# Estimates from a network trained on simulations

| formula | symmetry | theory | transverse sound speed [km/s] |
|---|---|---|---|
| CaGe12Ru4 | No. 164 | ML-r2SCAN | 2.68 |
| Ag4BaLa | No. 47 | ML-r2SCAN | 1.34 |
| In3Pd4SnSr2 | No. 115 | ML-r2SCAN | 1.39 |
| ordered LaMgSi0.6Ge0.4Ir2 | No. 187 | ML-r2SCAN | 2.26 |
| Cr4ScW5 | No. 123 | ML-r2SCAN | 2.77 |
| LaPt4Sn6 | No. 167 | ML-r2SCAN | 1.72 |
| AlBHfO5 | No. 15 | ML-r2SCAN | 4.16 |
| Y4MgRu2Au | R-3m | ML-r2SCAN | 2.10 |
| C24H26N4O6S2 | No. 2 | ML-r2SCAN | 1.95 |
| Au5SnSr | No. 119 | ML-r2SCAN | 1.22 |
| AgBa2S4 | No. 10 | ML-r2SCAN | 2.07 |
| Au9Cu4In12La6Pt6 | No. 8 | ML-r2SCAN | 1.63 |
| Cu2Hf6MnP3 | No. 162 | ML-r2SCAN | 2.66 |
| CsZr2(PO4)3 | R-3c | ML-r2SCAN | 3.82 |
| C4H12F2Ga2Se2O8As2 | No. 2 | ML-r2SCAN+rVV10 | 1.93 |
| Au2Ca3In4 | No. 12 | ML-r2SCAN | 1.99 |
| YHfGa3As5 | Cmmm | ML-r2SCAN | 2.55 |
| Ca7Mn2ZnAg28Pd12 | Pm | ML-r2SCAN | 1.86 |
| Ir5Mn | No. 8 | ML-r2SCAN | 2.72 |
| LuMg3Sr6 | No. 15 | ML-r2SCAN | 1.70 |
| O45Pb7Ti11Zr8 | No. 15 | ML-r2SCAN | 3.18 |
| Mn6VZr | Pm-3 | ML-r2SCAN | 3.08 |
| Al8GaHf2Zn2Zr3 | No. 187 | ML-r2SCAN | 3.52 |
| Ga2TaZn | No. 174 | ML-r2SCAN | 2.86 |